LaMn3Sb28 [P21/c], (001) surface
functional: ML-r²SCAN
mean in-plane tensile surface stress: 0.4 N/m

CaGa2Se4 (calcium selenogallate) [#70]
functional: ML-r2SCAN and r2SCAN+rVV10
normal-incidence reflectivity from ε∞: 0.18

Mn8Nb3VIn3Rh [#1]
functional: ML-r²SCAN
spectral extent of optical hyperbolicity: 0.00 eV

Ti3RhPt2Zn2Al [#38]
functional: ML-r²SCAN
interband contribution to ε2 at 2 eV: 28

ZnFeCo4NiPt [#47]
functional: ML-r²SCAN
R at λ = 550 nm: 63 %

Cr2WB2 [#127]
functional: ML-r²SCAN
real dielectric function ε1(633 nm): -1

TlCuZrSe2S [#63]
functional: ML-HSE06
predicted SOC-corrected band gap: 1.1 eV

Ta4Nb9Cu3O34 [#166]
functional: ML-r2SCAN+rVV10
predicted minimum direct energy gap: 0.9 eV

SnO2(101) (P42/mnm) with a TaTe2(20-1) (C2/m) overlayer
functional: ML-r2SCAN+rVV10
shortest interatomic distance across the interface: 2.9 Å

K3BiCl6 [#173]
functional: ML-r2SCAN+rVV10
SOC-corrected cohesive energy: 3.1 eV/atom

Ba2Zn3AlSn4 [#115]
functional: ML-r²SCAN
compressional wave velocity: 3.7 km/s

K2NaAgS2 [#72]
functional: ML-r²SCAN
hole eff. mass (c direction): 1.2 m_0

Y2GaS [#63]
functional: ML-r²SCAN
transverse contraction ratio: 0.24

HgZnSi2As4 [#82]
functional: ML-r2SCAN+rVV10 and r2SCAN
maximum energy harvesting figure of merit: 0.2 GPa

CaBa2F6 [#138]
functional: ML-r2SCAN+U
density-of-states mass of conduction electrons: 0.6 m_0

MnZrF6 (manganese hexafluorozirconate) [#2]
functional: ML-r2SCAN+U+rVV10
saturation magnetisation μ_0M_s: 0.00 T